* Y2SeS2 [Immm], Y migration by the vacancy mechanism, charge: 3, path: the easiest: ML-r2SCAN+rVV10 on a learned potential's paths diffusion energy barrier 1.54 eV
* SrPtSbO6 [P312], (0001) surface: ML-r²SCAN specific surface energy 0.86 J/m^2
* LaO₃Y [Pnma, No. 62]: ML-DD-RSH-CAM with spin-orbit coupling estimated bandgap energy 7.55 eV
* AlNi₉ScZn₆ [Pmmn, No. 59]: ML-r²SCAN formation energy per atom -0.33 eV atom⁻¹
* C₁₈H₁₆AuCl₂N₂P [P1̄, No. 2]: ML-r2SCAN+rVV10 hole mass 9.9 m_e
* In6WO12 [R-3], neutral W vacancy, W-rich: ML-r²SCAN formation enthalpy 14.84 eV
* HgO₄Sn₄Sr₃ (011̄5) [R3̄m, No. 166]: ML-PBEsol specific surface energy 0.53 J/m^2
* In₀.₃₁₂₅Ga₀.₆₈₇₅As₀.₃₇₅P₀.₆₂₅/CdMgS (Cd content 25%), strained to ZnSe (001): ML-HSE06 + SOC (remark: this method failed a lab check) valence band offset of In₀.₃₁₂₅Ga₀.₆₈₇₅As₀.₃₇₅P₀.₆₂₅ with respect to Cd₀.₂₅Mg₀.₇₅S 1.93 eV
* Cl₄CoKTl [P2₁/m, No. 11]: ML-r2SCAN+U+rVV10 hole mass 4.1 m_e
* NdBi2O4Cl [P4/mmm]: ML-r²SCAN (remark: without LO-TO splitting) highest optical phonon frequency at Γ 524 cm^-1
* HgZnTe (Hg content 37.5%)/Zn₀.₁₈₇₅Mg₀.₈₁₂₅S₀.₀₆₂₅Te₀.₉₃₇₅, strained to ZnTe (001): ML-HSE06 + SOC (remark: this method failed a lab check) valence band offset of Hg₀.₃₇₅Zn₀.₆₂₅Te with respect to Zn₀.₁₈₇₅Mg₀.₈₁₂₅S₀.₀₆₂₅Te₀.₉₃₇₅ 0.79 eV
* Ca₁₆La₁₃.₅Si₁₁.₅O₅₉.₁ glass: ML-r2SCAN+rVV10 (remark: a learned potential made the glass) modulus of elasticity 75 GPa
* Nb₁₂Sb₇Te₂₁ [R3m, No. 160]: ML-r2SCAN+rVV10 incompressibility 97 GPa
* I4̄2d CuAlS₂(110) deposited on F4̄3m ZnTe(110): ML-r2SCAN+rVV10 with HSE06 band edges valence band offset of CuAlS₂ with respect to ZnTe -0.53 eV
* BaZr₀.₂₅Hf₀.₇₅O₃/Sr₀.₅Pb₀.₅HfO₃, strained to LaInO₃ (001): an ML model of a dielectric-dependent hybrid + SOC (remark: this method failed a lab check) valence band offset of BaZr₀.₂₅Hf₀.₇₅O₃ with respect to Sr₀.₅Pb₀.₅HfO₃ -1.12 eV
* monolayer antimonene in contact with Os(0001): ML-r2SCAN+rVV10 with HSE06 band edges (remark: this method failed a lab check) electron Schottky barrier 0.92 eV
* Hg₀.₁₈₇₅Cd₀.₈₁₂₅Se₀.₁₂₅Te₀.₈₇₅/In₀.₅Ga₀.₅As₀.₅Sb₀.₅, strained to AlSb (110): ML-HSE06 + SOC (remark: this method failed a lab check) valence band offset of Hg₀.₁₈₇₅Cd₀.₈₁₂₅Se₀.₁₂₅Te₀.₈₇₅ with respect to In₀.₅Ga₀.₅As₀.₅Sb₀.₅ -0.21 eV
* Er₅Ga₃/CdSe(0001): ML-r2SCAN with HSE06 band edges (remark: this method failed a lab check; 4f levels left out) electron Schottky barrier -0.61 eV
* LaSn3 on 6H-SiC(0001): ML-r²SCAN interface energy 1.44 J/m^2
* C₅Ir₃Sc₈ [P4̄m2, No. 115]: ML-PBEsol estimated bandgap energy 0.00 eV
* AcO₆PaTh (001) [Imm2, No. 44]: ML-r²SCAN VBM depth below vacuum 5.36 eV
* monolayer Bi₂Se₃ in contact with PdTe₂: ML-r2SCAN+rVV10 with HSE06 band edges (remark: this method failed a lab check) electron Schottky barrier -0.56 eV
* BiLa₇O₁₂ (101̄1) [R3̄, No. 148]: ML-r²SCAN VBM depth below vacuum 3.91 eV
* monolayer PtSe₂ in contact with In(101): ML-r2SCAN+rVV10 work of adhesion W_adh for rigid separation 0.56 J/m^2
* InGaAs (In content 12.5%)/In₀.₁₂₅Al₀.₈₇₅P₀.₇₅Sb₀.₂₅, strained to GaAs₀.₅₆₂₅P₀.₄₃₇₅ (001): ML-HSE06 + SOC (remark: this method failed a lab check) conduction band offset of In₀.₁₂₅Al₀.₈₇₅P₀.₇₅Sb₀.₂₅ with respect to In₀.₁₂₅Ga₀.₈₇₅As -0.11 eV
* I4₁/a CaZnF₄(101) deposited on P4/nmm CaHI(001): ML-r2SCAN+rVV10 with HSE06 band edges valence band offset of CaZnF₄ with respect to CaHI -2.63 eV
* Ca₂₃O₄₈TcY₈ [P2, No. 3]: ML-r²SCAN formation energy per atom -3.00 eV atom⁻¹
* Au₃Cu₂In₃Pd [P6̄2m, No. 189]: ML-r²SCAN ω_p 6.32 eV
* PbSn₀.₂₅Ti₀.₇₅O₃/Sr₀.₅Pb₀.₅TiO₃, strained to SrTiO₃ (001): an ML model of a dielectric-dependent hybrid + SOC (remark: this method failed a lab check) conduction band offset of Sr₀.₅Pb₀.₅TiO₃ with respect to PbSn₀.₂₅Ti₀.₇₅O₃ 0.12 eV
* Bi₁₅Ge₉O [P6₃mc, No. 186]: ML-r²SCAN incompressibility 33.6 GPa
* Br₆CdCsIn (21̄1̄2) [P312, No. 149], from the bulk band edges: ML-r2SCAN+rVV10 VBM depth below vacuum 7.18 eV
* AgCaS₃Sc (010) [Cmcm, No. 63], from the bulk band edges: ML-HSE06 VBM depth below vacuum 4.20 eV